Machine-learning estimates, not calculations

ML-HSE06 hybrid DFT run on wurtzite AlN (space group P63mc), Ca on Al's site next to Sb on Al's site (remark: shallow levels aren't counted) finished: (−/+) defect level above the top of the valence band = 4.06 eV
ML-estimated HSE06 hybrid DFT run on 4H-carborundum, Ga_{C}–Pd_{Si} finished: binding energy (isolated defects minus complex) for (Ga_{C}–Pd_{Si})[+] formed from Ga_{C}[+] + Pd_{Si}[0] = 1.68 eV
ML-predicted HSE06 hybrid DFT run on monoclinic hafnium dioxide, Mg_{Hf}–Te_{O} finished: binding energy (isolated defects minus complex) for neutral defects = 3.95 eV
ML-estimated HSE06 hybrid DFT run on α-Al2O3 (space group R-3c), Lu on Al's site next to N on O's site finished: binding energy (isolated defects minus complex) for (Lu_{Al}–N_{O})[3+] formed from Lu_{Al}[0] + N_{O}[3+] = 0.67 eV
ML-predicted HSE06 hybrid DFT run on tetragonal strontium titanium oxide (space group I4/mcm), P_{O}–Si_{Ti} finished: binding energy (isolated defects minus complex) for (P_{O}–Si_{Ti})[+] formed from P_{O}[+] + Si_{Ti}[0] = 0.6 eV
ML-estimated HSE06 hybrid DFT run on quartz-type germanium oxide, F_{O}–Mo_{Ge} (remark: shallow levels aren't counted) finished: (+/2+) defect level below the bottom of the conduction band = 3.44 eV
surrogate HSE06 hybrid DFT run on α-quartz silicon dioxide (space group P3_221), Cd_{Si}–N_{O} finished: binding energy (isolated defects minus complex) for Fermi energy at the conduction band edge = -1.92 eV
ML-estimated HSE06 hybrid DFT run on zircon-type hafnium orthosilicate, Ta_{Si}–W_{Hf} (remark: shallow levels aren't counted) finished: (2−/−) defect level above the top of the valence band = 5.86 eV
ML-r2SCAN meta-GGA run on tetragonal zirconium oxide (space group P4_2/nmc), Au_{i} migration, -1 charge state finished: migration barrier = 1.32 eV
ML-predicted HSE06 hybrid DFT run on MgO (space group Fm-3m), Y on Mg's site next to a vacancy of O finished: binding energy (isolated defects minus complex) for (Y_{Mg}–Vac_{O})[−] formed from Y_{Mg}[0] + Vac_{O}[0] + e⁻ = 0.95 eV
estimated HSE06 hybrid DFT run on diamond cubic elemental silicon (space group Fd-3m), Pd_{Si}–Vac_{Si} (remark: shallow levels aren't counted) finished: (2−/−) defect level above the top of the valence band = 0.82 eV
estimated HSE06 hybrid DFT run on hafnium zirconate (space group Pc), C_{O}–S_{O}, modeled as an ordered alloy finished: binding energy (isolated defects minus complex) for (C_{O}–S_{O})[6+] formed from C_{O}[6+] + S_{O}[0] = 1.32 eV